Compound	Space group	Case	Functional	Remark	Result
1L-ZrS2 in contact with Cu (111)	-	-	ML-r2SCAN+rVV10	-	unrelaxed work of adhesion 1.2 J/m2
P63/mmc Ti2GaN(0001) on P21/c Pb2O3(10-1)	-	-	ML-r2SCAN+rVV10	this method failed a lab check	work of interfacial separation 5.8 J/m2
CrNb4V2SiO20	P2	temp. 300 K	ML-r2SCAN meta-GGA	-	isotopically pure lattice thermal conductivity 2.3 W/(m K)
crystalline VWN2 gate electrode on a-Al2O3	-	-	ML-r2SCAN meta-GGA	a learned potential made the glass	unrelaxed W_sep 1.6 J/m2
NaGaS3	P21/c	temp. 300 K	ML-r2SCAN meta-GGA	-	isotopically pure lattice thermal conductivity 0.7 W/(m K)
NaCl (100) (Fm-3m)/RbLaO2 (0001) (R-3m)	-	-	ML-r2SCAN+rVV10 with HSE06 band edges	-	valence band offset of the film with respect to the substrate -5.2 eV
NaAl4Ni3Re4O27	Pmc21	(0 1 0) surface plane	ML-r2SCAN meta-GGA	-	surface energy γ 0.6 J/m2
Tb3Cu4Sn4	Immm	-	ML-r2SCAN meta-GGA	-	ΔH_f -0.6 eV per atom
Cs2Mg3B2Te4Se3	P-1	-	ML-r2SCAN and r2SCAN+rVV10	-	static dielectric constant κ 7
IrP2	Pbca	-	ML-r2SCAN meta-GGA	-	CBM effective mass 0.9 m₀
Ca2In2Se5	P-3m1	-	ML-r2SCAN+rVV10	-	isotopically pure average lattice thermal conductivity at 300 K (r2SCAN, BTE) 5 W/(m K)
Al14RhZn	P-6m2	-	ML-r2SCAN meta-GGA	-	plasma frequency ω_p 6.3 eV
Mg2NiN2	I4/mmm	temp. 300 K	ML-r2SCAN meta-GGA	-	isotopically pure lattice thermal conductivity 30 W/(m K)
monolayer ZrSe2 on 1T-TaSe2	-	-	ML-r2SCAN+rVV10	-	unrelaxed work of adhesion 0.3 J/m2
BP	F-43m	Sc_{B}	an ML model of the study of a defect (r2SCAN, against HSE06's band edges)	further charges may be stable	defect formation energy E_f (E_F at midgap, most favorable chemical potentials) 4.0 eV
K2Tl2SnTe8O24	Pmn21	-	ML-r2SCAN+U	without LO-TO splitting	top zone-centre optical mode 822 1/cm